Estimated by a model fitted to DFT

When NiO(100) (Fm-3m) grown on Sr3Sn2O7(100) (Cmcm) is calculated with ML-r2SCAN+rVV10, the work of separation is 1.1 J m⁻².
When MoO3(100) (Pnma) grown on SrSb2O6(10-12) (P-31m) is calculated with ML-r2SCAN+rVV10, the work of separation is 0.4 J m⁻².
When the Be(0001)/Si-terminated A15-structured Mo3Si(110) interface is calculated with ML-r2SCAN+rVV10 (remark: this method has passed no lab check, and failed one on pairs that react), the work of separation is 2.8 J m⁻².
We ran ML-r2SCAN+rVV10 on W5Si3(101) (I4/mcm) grown on V5Si3(101) (I4/mcm) and found that its work of separation is 5.6 J m⁻².
We ran ML-r2SCAN+rVV10 on Rh(111) (Fm-3m) grown on VTc(111) (Pm-3m) and found that its work of separation is 5.4 J m⁻².
We ran ML-r2SCAN+rVV10 on Zr5Si3(10-11) (P63/mcm) grown on RuB2(100) (Pmmn) and found that its work of separation is 4.2 J m⁻².
When R-3m Sr2NBr(10-14) on R-3m KBiS2(10-14) is calculated with ML-r2SCAN+rVV10, the work of separation is 1.2 J m⁻².
When VNi3(112) (I4/mmm) grown on Sr3V2O8(0001) (R-3m) is calculated with ML-r2SCAN+rVV10 (remark: this method failed a lab check: work of separation), the work of separation is 1.3 J m⁻².
When Fm-3m PaAs(100) on Ama2 Sr2SnS4(100) is calculated with ML-r2SCAN+rVV10 (remark: this method failed a lab check: work of separation), the work of separation is 1 J m⁻².
We ran ML-r2SCAN+rVV10 on Cmcm SnSe(010) on P-3m1 MgI2(0001) and found that its work of separation is 0.2 J m⁻².
When SrAg5(11-21) (P6/mmm) grown on MgTa2O6(101) (P42/mnm) is calculated with ML-r2SCAN+rVV10 (remark: this method failed a lab check: work of separation), the work of separation is 0.9 J m⁻².
We ran ML-r2SCAN+rVV10 on NbGe2(0001) (P6222) grown on FeSe2(101) (Pnnm) (remark: this method failed a lab check: work of separation) and found that its work of separation is 1.6 J m⁻².